{"formula": "Bi3LaGe3O12", "sg": "No. 7", "xc": "ML-r2SCAN", "electron effective mass [m_e]": 1.2}
{"formula": "Ca2SeCl2", "sg": "No. 166", "xc": "ML-r2SCAN+rVV10", "electron effective mass [m_e]": 0.8}
{"formula": "Au2AsS2", "sg": "No. 7", "xc": "ML-r2SCAN", "electron effective mass [m_e]": 0.5}
{"formula": "HgAg6CdV2S8", "sg": "No. 2", "case": "carriers: electrons", "xc": "ML-HSE06 with spin-orbit coupling where it matters, over all directions", "electron effective mass [m_e]": 2.0}
{"formula": "MnCu3O4", "sg": "No. 9", "xc": "ML-r2SCAN+U", "electron effective mass [m_e]": 3}
{"formula": "K2Ca2P2Pd2SeO13", "sg": "No. 136", "xc": "ML-r2SCAN", "electron effective mass [m_e]": 2.5}
{"formula": "InBiSnCl6", "sg": "No. 163", "xc": "ML-r2SCAN+rVV10", "electron effective mass [m_e]": 0.8}
{"formula": "CsLiMn(CO3)(CrO4)", "sg": "P21", "xc": "ML-r2SCAN+U", "electron effective mass [m_e]": 15}
{"formula": "CsH3P2O7·H2O", "sg": "No. 2", "xc": "ML-r2SCAN", "electron effective mass [m_e]": 0.5}
{"formula": "ZrCoSm2O6", "sg": "No. 14", "xc": "ML-r2SCAN+U", "electron effective mass [m_e]": 11}
{"formula": "Rb6LuGe3BiCl24", "sg": "P1", "xc": "ML-r2SCAN+rVV10", "electron effective mass [m_e]": 2.2}
{"formula": "HgCrO4·H2O", "sg": "Pbca", "xc": "ML-r2SCAN", "electron effective mass [m_e]": 4}
{"formula": "LiBi2SbO6", "sg": "P21/c", "xc": "ML-r2SCAN", "electron effective mass [m_e]": 1.1}
{"formula": "Ba6LaAlB6O18", "sg": "No. 148", "xc": "ML-r2SCAN, without spin-orbit coupling", "electron effective mass [m_e]": 11}
{"formula": "NdB3N4", "sg": "P-62c", "xc": "ML-r2SCAN", "electron effective mass [m_e]": 0.7}
{"formula": "TaKTeO6", "sg": "No. 163", "xc": "ML-r2SCAN", "electron effective mass [m_e]": 0.8}
{"formula": "Ga2InOs", "sg": "No. 113", "xc": "ML-r2SCAN+rVV10", "electron effective mass [m_e]": 0.8}
{"formula": "UO2Br2·3H2O", "sg": "No. 14", "xc": "ML-r2SCAN+rVV10", "electron effective mass [m_e]": 36}
{"formula": "Zn2SrCs2S4", "sg": "No. 12", "xc": "ML-r2SCAN+rVV10", "electron effective mass [m_e]": 0.4}
{"formula": "Lu4Sr4B2O13", "sg": "No. 12", "xc": "ML-r2SCAN", "electron effective mass [m_e]": 0.7}
{"formula": "H7C3N2O3", "sg": "No. 79", "xc": "ML-r2SCAN+rVV10", "electron effective mass [m_e]": 6}
{"formula": "scandium disilicate (Sc2Si2O7)", "sg": "No. 12", "xc": "ML-HSE06 with spin-orbit coupling where it matters, over all directions", "electron effective mass [m_e]": 1.9}
{"formula": "In2Na2GeS6", "sg": "No. 43", "xc": "ML-r2SCAN+rVV10", "electron effective mass [m_e]": 0.4}
{"formula": "BiAlSe", "sg": "P21/m", "xc": "ML-r2SCAN+rVV10", "electron effective mass [m_e]": 0.3}
{"formula": "Mg15In4Te12Pb", "sg": "No. 217", "xc": "ML-r2SCAN", "electron effective mass [m_e]": 0.5}
{"formula": "TiAl2InO6", "sg": "No. 162", "xc": "ML-r2SCAN+U", "electron effective mass [m_e]": 3}
{"formula": "MgPb2O2Cl2", "sg": "C2/m", "xc": "ML-r2SCAN+rVV10", "electron effective mass [m_e]": 0.5}
{"formula": "Sc2Cs3Cl9", "sg": "No. 167", "xc": "ML-r2SCAN+rVV10", "electron effective mass [m_e]": 10}
{"formula": "CrMn8Sc7C16Se48", "sg": "No. 2", "xc": "ML-r2SCAN+rVV10", "electron effective mass [m_e]": 4}
{"formula": "Li3PtSc3O8", "sg": "R-3m", "xc": "ML-r2SCAN", "electron effective mass [m_e]": 0.9}
{"formula": "LaMg3N3", "sg": "P63/mmc", "xc": "ML-r2SCAN", "electron effective mass [m_e]": 0.6}
{"formula": "C8H17BrN2", "sg": "No. 4", "xc": "ML-r2SCAN+rVV10", "electron effective mass [m_e]": 2.5}